{"compound": "orthorhombic CrPo2O7", "space_group": "Pmn21", "method": "ML-hybrid DFT (HSE06)", "ε_∞": 4.80}
{"compound": "orthorhombic TiAlCa3", "space_group": "Cmcm", "method": "ML-DFT (r2SCAN)", "plasma frequency [eV]": 2.07}
{"compound": "tetragonal Mg2SnS4", "space_group": "P4122", "method": "ML-r²SCAN and r²SCAN+rVV10", "ε(0)": 10.2}
{"compound": "cubic RbK2P(100) surface", "space_group": "Fm-3m", "method": "ML-DFT (r2SCAN)", "surface energy [J/m²]": 0.29}
{"compound": "melt-quenched amorphous Ti-Si-B-O-N (cation ratio Ti:Si:B = 56:37:7, N/(N+O) = 0.58)", "method": "ML-r²SCAN+rVV10", "remark": "a learned potential made the glass", "formation energy per atom (E_form) [eV atom⁻¹]": -2.02}
{"compound": "cadmium telluride (001)–YGa2 interface", "method": "ML-DFT (r2SCAN)", "specific interfacial energy [J/m²]": -0.01}
{"compound": "monoclinic Sn3TaVO11", "space_group": "P21/m", "method": "ML-hybrid DFT (HSE06)", "estimated energy gap [eV]": 2.81}
{"compound": "melt-quenched amorphous AlSiSrOx (Al:Si:Sr = 54:36:10)", "method": "an ML model of a learned potential", "density [g/cm³]": 2.79}
{"compound": "gallium oxide (010) (β-gallia structure)–niobium(110) interface", "method": "ML-r²SCAN+rVV10", "remark": "this method failed a lab check", "W_sep [J/m²]": 3.28}
{"compound": "amorphous Sb54Se33Te13", "method": "an ML model of a learned potential", "density [g/cm³]": 5.69}
{"compound": "LaY3Mg4Ga4Ag4", "space_group": "P4/nmm", "method": "ML-DFT (r2SCAN)", "compression modulus [GPa]": 67}
{"compound": "gallium nitride (0001)–vanadium phosphide interface", "method": "ML-r²SCAN with HSE06 band edges", "remark": "this method failed a lab check", "φ_Bn [eV]": 1.17}